Estimated by a model fitted to DFT

| formula | functional | remark | result |
|---|---|---|---|
| GdAlO3(100) [Pnma]/PbS(110) [Fm-3m] junction | estimated r²SCAN+rVV10 | - | separation work 0.59 J m⁻² |
| BN(100) [F-43m]/Sb2Te2Se(0001) [R-3m] junction | estimated r²SCAN+rVV10 | - | separation work 0.43 J m⁻² |
| P42/mnm MoO2(100) on C2/m Ta2Te3(20-1) | estimated r²SCAN+rVV10 | - | separation work 0.33 J m⁻² |
| P6/mmm LaCu2(0001) on R-3m PdCoO2(0001) | estimated r²SCAN+rVV10 | - | separation work 4.95 J m⁻² |
| YSi2(001) [I41/amd]/MoP(0001) [P-6m2] junction | estimated r²SCAN+rVV10 | - | separation work 4.8 J m⁻² |
| Tl(0001) [P63/mmc]/YSi(111) [Cmcm] junction | estimated r²SCAN+rVV10 | - | separation work 1.15 J m⁻² |
| LiPb(10-11) [R-3m]/InSe(0001) [R3m] junction | estimated r²SCAN+rVV10 | this method failed a lab check: work of separation | separation work 0.63 J m⁻² |
| NiAl(111) [Pm-3m]/InS(010) [Pnnm] junction | estimated r²SCAN+rVV10 | this method failed a lab check: work of separation | separation work 2.06 J m⁻² |
| calcium hexaboride-type LaB6(111) covered by Ir(111) | estimated r²SCAN+rVV10 | this method has passed no lab check, and failed one on pairs that react | ideal work of separation (W_sep) 3.33 J m⁻² |
| Nb3Au(100) [Pm-3n]/ZrB12(100) [Fm-3m] junction | estimated r²SCAN+rVV10 | - | separation work 5.42 J m⁻² |
| YGe(111) [Cmcm]/TiAl3(101) [I4/mmm] junction | estimated r²SCAN+rVV10 | - | separation work 2.31 J m⁻² |
| Pm-3m HoHg(110) on Pca21 HfO2(210) | estimated r²SCAN+rVV10 | this method failed a lab check: work of separation | separation work 1.97 J m⁻² |
| NaHoS2(10-14) [R-3m]/Cu2SiSe3(010) [Cc] junction | estimated r²SCAN+rVV10 | - | separation work 0.67 J m⁻² |
| Ti3Se4(10-10) [P63/m]/PtO2(010) [Pnnm] junction | estimated r²SCAN+rVV10 | this method failed a lab check: work of separation | separation work 2.6 J m⁻² |
| Nb(100) [Im-3m]/SrCN2(01-12) [R-3m] junction | estimated r²SCAN+rVV10 | this method failed a lab check: work of separation | separation work 1.2 J m⁻² |
| Co2MnSi(111) [Fm-3m]/Au(111) [Fm-3m] junction | estimated r²SCAN+rVV10 | - | separation work 3.1 J m⁻² |
| R-3m As(0001) on Cmc21 WP2(010) | estimated r²SCAN+rVV10 | - | separation work 0.44 J m⁻² |
| C2/m SrBi2O4(100) on Pbca PdSe2(001) | estimated r²SCAN+rVV10 | - | separation work 0.34 J m⁻² |
| MgV2O6(001) [C2/m]/K2Te(110) [Fm-3m] junction | estimated r²SCAN+rVV10 | - | separation work 0.39 J m⁻² |
| PtCoO2(0001) [R-3m]/CaMg2Sb2(0001) [P-3m1] junction | estimated r²SCAN+rVV10 | this method failed a lab check: work of separation | separation work 2.92 J m⁻² |
| ScRh3(111) [Pm-3m]/InSe(0001) [P-6m2] junction | estimated r²SCAN+rVV10 | this method failed a lab check: work of separation | separation work 1.24 J m⁻² |
| CuAu3(110) [Pm-3m]/Sn(101) [I41/amd] junction | estimated r²SCAN+rVV10 | - | separation work 1.92 J m⁻² |
| NiAl(111) [Pm-3m]/GaAs(111)B [F-43m] junction | estimated r²SCAN+rVV10 | this method failed a lab check: work of separation | separation work 2.61 J m⁻² |
| Pnma YCuS2(100) on Pnma BiCuS2(001) | estimated r²SCAN+rVV10 | - | separation work 0.85 J m⁻² |
| Ir4Si5(10-1) [P21/m]/Sb(0001) [R-3m] junction | estimated r²SCAN+rVV10 | - | separation work 1.04 J m⁻² |
| NdHg(110) [Pm-3m]/SrHg(100) [Pm-3m] junction | estimated r²SCAN+rVV10 | - | separation work 1.52 J m⁻² |
| SrHg(110) [Pm-3m]/HfC(100) [Fm-3m] junction | estimated r²SCAN+rVV10 | - | separation work 1.51 J m⁻² |
| PtO2(010) [Pnnm]/ZrGeTe4(010) [Cmc21] junction | estimated r²SCAN+rVV10 | - | separation work 0.85 J m⁻² |
| Fm-3m TiC(100) on P63/mmc Pm(0001) | estimated r²SCAN+rVV10 | - | separation work 2.62 J m⁻² |
| Pm-3m Ca3SnO(110) on F-43m BAs(110) | estimated r²SCAN+rVV10 | - | separation work 1.06 J m⁻² |
| Na(110) [Im-3m]/PbSe(110) [Fm-3m] junction | estimated r²SCAN+rVV10 | this method failed a lab check: work of separation | separation work 0.67 J m⁻² |
| Sr(10-10) [P63/mmc]/Na(110) [Im-3m] junction | estimated r²SCAN+rVV10 | - | separation work 0.54 J m⁻² |